silver tin selenide AgSn3Se6 (space group R3), (01-12) surface plane
functional: ML-r2SCAN+rVV10
WF: 5.08 eV

ZrSiTe/monolayer InSe contact
functional: ML-r2SCAN+rVV10 with HSE06 band edges
remark: this method failed a lab check
n-SBH: 0.86 eV

intermetallic MgV2La2 (space group P-3m1), (01-11) surface plane
functional: ML-DFT (PBEsol)
WF: 3.00 eV

non-crystalline 65.4La2O3-21.5Bi2O3-13.1SiO2 (mol%)
functional: ML-r2SCAN+rVV10
remark: a learned potential made the glass
formation energy per atom: -3.11 eV/atom

P-3m1 MgBr2(0001) on C2/c GdNbO4(110)
functional: ML-r2SCAN+rVV10 with HSE06 band edges
remark: 4f levels left out
valence band offset (film relative to the substrate): -1.71 eV

a-Al2O3/crystalline V3AlN4 interface, with 7 O/nm² at the interface
functional: ML-r2SCAN meta-GGA
remark: a learned potential made the glass; this method failed a lab check
effective work function: 5.75 eV

BiScO3/PbTiO3 heterojunction grown on NdGaO3(001)
functional: an ML model of a dielectric-dependent hybrid + spin-orbit coupling
remark: this method failed a lab check
conduction band offset (second layer relative to the first layer): -1.01 eV

samarium bismuth oxide SmBiO3 (space group P63/mmc)
functional: ML-r2SCAN meta-GGA
remark: without LO-TO splitting
maximum zone-center phonon frequency (no LO-TO splitting): 613 cm^-1

LiCaTiNbO6 (space group Pc), (0 1 0) surface plane
functional: ML-r2SCAN meta-GGA
valence band maximum below the vacuum level: 6.86 eV

PbSnO3/KTaO3 heterojunction grown on CaSnO3(001)
functional: an ML model of a dielectric-dependent hybrid + spin-orbit coupling
remark: this method failed a lab check
valence band offset (first layer relative to the second layer): 0.71 eV

K6Si2O7 (space group P21/c), chlorine-for-oxygen substitution
functional: ML-HSE06 hybrid DFT
remark: further charges may be stable
(+/0) thermodynamic transition level above the valence band edge: 4.21 eV

magnesium gallium carbide MgGa2C2 (space group P-3m1)
functional: ML-HSE06 hybrid DFT
ε∞: 8.2

potassium lithium cerium sulfide KLiCeS3 (space group P21/m)
functional: ML-r2SCAN and r2SCAN+rVV10
ε∞: 5.05

Cs3PO4 (space group C2/m)
functional: ML-HSE06 hybrid DFT
estimated E_gap: 5.43 eV

amorphous B82N18 oxide
functional: ML-r2SCAN+rVV10
remark: a learned potential made the glass
Young's modulus E: 35.9 GPa

RbAu(SO4)2 (space group P-1), at 300 K
functional: ML-r2SCAN meta-GGA
κ_lat without phonon-isotope scattering: 1.21 W m⁻¹ K⁻¹

HgCd2Se3 (space group Cc), Sb on Se's site
functional: ML-r2SCAN+rVV10 with HSE06 band edges
remark: further charges may be stable
(0/-) thermodynamic transition level above the valence band edge: 0.55 eV

amorphous Mo81Ge19 oxynitride with 57% N
functional: ML-r2SCAN+rVV10
remark: a learned potential made the glass
Young's modulus E: 121 GPa

KGaP2O7 (space group P21/c), (0 1 2) surface plane, from the bulk band edges
functional: ML-r2SCAN+U
valence band maximum below the vacuum level: 7.82 eV

3C-Ag, isolated As solute atom
functional: ML-r2SCAN meta-GGA
solution energy relative to the elemental solute: 0.39 eV

rubidium palladium fluoride Rb2PdF6 (space group Fm-3m), calcium-for-rubidium substitution
functional: ML-HSE06 hybrid DFT
remark: further charges may be stable
(+/0) thermodynamic transition level above the valence band edge: 2.91 eV

intermetallic Ca2TaIr3 (space group P63/mmc), (0001) surface plane
functional: an ML model of the study of adsorption in HSE06 (starting from r2SCAN's structures)
ΔE_H* (HSE06): -0.91 eV

magnesium indium fluoride MgInF5 (space group P212121)
functional: ML-HSE06 hybrid DFT
estimated E_gap: 6.89 eV

fcc Pt(100)/CuBO2(110) [I-42d] Schottky contact
functional: ML-r2SCAN+rVV10 with HSE06 band edges
remark: this method failed a lab check
n-SBH: 1.74 eV